ZnAuPuO6 in C2 by ML-DFT (r2SCAN) => DOS effective mass md* of the conduction band 4.9 m0
Mg3Zr3CdH6N8Cl2 in P1 by ML-r2SCAN+rVV10 => DOS effective mass md* of the conduction band 2.26 m0
BaSrCa4Se6 in P63mc by ML-r2SCAN+rVV10 => DOS effective mass md* of the conduction band 1.14 m0
InV(BaF4)F2 in R-3m by ML-r2SCAN+U+rVV10 => DOS effective mass md* of the conduction band 15.9 m0
NiFe3P6W2O24 in P1 by ML-r2SCAN+U => DOS effective mass md* of the conduction band 10.8 m0
Sr6Ta2Te2Rh2O21 in P-1 by ML-DFT (r2SCAN) => DOS effective mass md* of the conduction band 5.0 m0
Rb2Ni3Te4 in Fmmm by ML-r2SCAN+rVV10 => DOS effective mass md* of the conduction band 1.42 m0
Cs2ZnTiO4 in P2_1 by ML-DFT (r2SCAN) => DOS effective mass md* of the conduction band 0.55 m0
AgBi5S8 in C2/m by ML-r2SCAN+rVV10 => DOS effective mass md* of the conduction band 0.60 m0
GdVCoAsWO11 in P2_1 by ML-DFT (r2SCAN) => DOS effective mass md* of the conduction band 7.1 m0
BiMgO3 in P-1 by ML-DFT (r2SCAN) => DOS effective mass md* of the conduction band 1.43 m0
CaGa2I8 in C2/m by ML-r2SCAN+rVV10 => DOS effective mass md* of the conduction band 1.04 m0
SrV2SnS5O2 in P-1 by ML-r2SCAN+U => DOS effective mass md* of the conduction band 5.2 m0
orthorhombic perovskite PrGaO3 by ML-DFT (r2SCAN) => DOS effective mass md* of the conduction band 0.42 m0
Sc3CdIn4Sb4Se4 in Amm2 by ML-r2SCAN+rVV10 => DOS effective mass md* of the conduction band 0.98 m0
Sr9TeAsS2N3 in Pmn2_1 by ML-r2SCAN+rVV10 => DOS effective mass md* of the conduction band 0.58 m0
Rb3Li2GaMo4O16 in I-42d by ML-DFT (r2SCAN) => DOS effective mass md* of the conduction band 6.5 m0
Y5Pa3Ge6S3N16 in P2_1/c by ML-DFT (r2SCAN) => DOS effective mass md* of the conduction band 8.1 m0
BiBrCl4 in C2/c by ML-r2SCAN+rVV10 => DOS effective mass md* of the conduction band 5.4 m0
Ba2CdCl6 in C2/m by ML-r2SCAN+rVV10 => DOS effective mass md* of the conduction band 0.57 m0
Sr4Ti3WO12 in C2/m by ML-r2SCAN+U => DOS effective mass md* of the conduction band 1.45 m0
AuY2O4 in Imm2 by ML-DFT (r2SCAN) => DOS effective mass md* of the conduction band 4.0 m0
VGaFe2BiSe6 in P-1 by ML-r2SCAN+rVV10 => DOS effective mass md* of the conduction band 4.4 m0
K2Na2AlZnP3 in Ibam by ML-r2SCAN+rVV10 => DOS effective mass md* of the conduction band 0.48 m0
K2PtBr6 in Fm-3m by ML-r2SCAN+rVV10 => DOS effective mass md* of the conduction band 0.82 m0
RbPO2F2 in Pnma by ML-DFT (r2SCAN) => DOS effective mass md* of the conduction band 0.55 m0
Ho3CuGeSe7 in I-42m by ML-DFT (r2SCAN) => DOS effective mass md* of the conduction band 0.59 m0
C18H13BrO4 in Pnma by ML-r2SCAN+rVV10 => DOS effective mass md* of the conduction band 7.6 m0
In2GeTe4 in P-3 by ML-r2SCAN+rVV10 => DOS effective mass md* of the conduction band 0.55 m0
Sc7VGaSb7Se24 in Fdd2 by ML-r2SCAN+rVV10 => DOS effective mass md* of the conduction band 2.31 m0
NH4Sn(HPO4)F in Pnma by ML-DFT (r2SCAN) => DOS effective mass md* of the conduction band 1.98 m0
Ga3CuB3PdO12 in P1 by ML-DFT (r2SCAN) => DOS effective mass md* of the conduction band 11.5 m0